Machine-learning estimates, not calculations

When Zn migration by the interstitial mechanism in ZrO2 (P21/c) (monoclinic, charge +2) is calculated with estimated r2SCAN, the energy barrier for diffusion (excluding formation) is 2.22 eV.

We ran ML-HSE06 on mobile interstitial Au [-1] in bulk 2H-WSe2 and found that its energy barrier for diffusion (excluding formation) is 1.13 eV.

We ran ML-HSE06 on Si substituting As and migrating via a As vacancy with charge +2 in AlAs (zinc-blende) and found that its migration barrier is 2.3 eV.

When migration of interstitial bromine in YOF (R-3m) (rhombohedral, charge -1) is calculated with surrogate r2SCAN, the kinetic barrier to long-range diffusion is 1.47 eV.

When Pd in interstitial configuration, q = +3 in quartz-type GeO2 is calculated with ML-predicted r2SCAN, the diffusion barrier is 0.77 eV.

When the +3 state of interstitially diffusing Co in Al2O3 (C2/m) (θ-phase) is calculated with ML-estimated r2SCAN, the migration barrier is 1.47 eV.

When B on interstitial sites, q = +3 in Y2O3 (Ia-3) (bixbyite) is calculated with surrogate HSE06, the long-range migration barrier is 2.11 eV.

We ran ML-predicted r2SCAN on the +3 state of Ta on interstitial sites in SiC (F-43m) (3C) and found that its migration barrier is 2.07 eV.

When interstitially diffusing Ag [+2] in Cu2O (Pn-3m) (cuprite) is calculated with estimated HSE06, the migration energy is 0.55 eV.

When migration of interstitial In in LiTaO3 (R3c) (rhombohedral, charge +1) is calculated with ML-r2SCAN, the migration barrier is 1.16 eV.

When C_int, q = +2 in Si2N2O (orthorhombic) is calculated with ML-predicted r2SCAN, the rate-limiting migration barrier is 1.42 eV.

We ran surrogate r2SCAN on Fe migration by the interstitial mechanism in ZnO (P63mc) (wurtzite, charge 0) and found that its migration enthalpy is 0.69 eV.

We ran ML-estimated HSE06 on the +2 state of Pd interstitial in HfO2 (P21/c) (monoclinic) and found that its diffusion barrier is 3.75 eV.

When Cr on interstitial sites in the +2 charge state in Ga2O3 (β-phase) is calculated with ML-estimated r2SCAN, the migration enthalpy is 0.66 eV.

We ran surrogate HSE06 on Sb on interstitial sites in the -1 charge state in zircon, ZrSiO4 and found that its long-range migration barrier is 0.51 eV.

When the -1 state of Nb on the Be site paired with a Be vacancy in BeO (wurtzite) is calculated with surrogate HSE06, the migration barrier is 2.42 eV.

We ran ML-predicted r2SCAN on Li_Al with a neighbouring V_Al carrying total charge -5 in wurtzite AlN and found that its diffusion barrier is 2.12 eV.

When Au in interstitial configuration, q = -1 in BAs (zinc-blende) is calculated with ML-predicted HSE06, the migration barrier is 1.24 eV.

We ran ML-r2SCAN on Al-site Br with an adjacent Al vacancy in Al (Fm-3m) (fcc) and found that its energy barrier for diffusion (excluding formation) is 1.16 eV.

When Ge_Ca + V_Ca complex carrying total charge -2 in CaF2 (Fm-3m) (fluorite-type) is calculated with estimated HSE06, the hopping barrier for long-range diffusion is 1.67 eV.

When the In_Au-V_Au pair in fcc Au is calculated with surrogate r2SCAN, the migration barrier is 0.87 eV.

We ran ML-predicted r2SCAN on Mg-site Ti with an adjacent Mg vacancy in charge state -1 in rock-salt MgO and found that its migration barrier is 2.66 eV.

We ran ML-r2SCAN on interstitial As [+5] in HfSiO4 (zircon-type) and found that its migration enthalpy is 1.48 eV.

We ran estimated r2SCAN on the interstitial Ti atom carrying total charge 0 in ZnSe (zinc-blende) and found that its kinetic barrier to long-range diffusion is 1.13 eV.

When Te atom at an interstitial site, q = +2 in β-Si3N4 is calculated with estimated r2SCAN, the activation energy for migration is 0.21 eV.

We ran surrogate r2SCAN on interstitial W [+3] in InGaZnO4 (ordered crystalline) and found that its kinetic barrier to long-range diffusion is 1.2 eV.

When C(O) diffusing via V(O) in the -2 charge state in Y3Al5O12 (garnet) is calculated with ML-predicted HSE06, the migration enthalpy is 3.63 eV.

When Sb(Zn) diffusing via V(Zn) with charge +1 in ZnS (F-43m) (zinc-blende) is calculated with ML-estimated r2SCAN, the migration barrier is 1.92 eV.

We ran ML-estimated HSE06 on substitutional S on the Te sublattice diffusing with a Te vacancy in the +2 charge state in CdTe (F-43m) (zinc-blende) and found that its migration barrier is 1.15 eV.

We ran ML-estimated HSE06 on interstitially diffusing N [-2] in GaP (F-43m) (zinc-blende) and found that its migration energy is 1.41 eV.

We ran surrogate HSE06 on the interstitial Ga atom in the -1 charge state in YF3 (Pnma) (orthorhombic) and found that its diffusion barrier is 0.73 eV.

We ran ML-estimated HSE06 on nickel hopping via vacancies in Si (Fd-3m) (diamond-cubic, on Si's site, paired with a vacancy of Si, charge +2) and found that its activation energy for migration is 1.4 eV.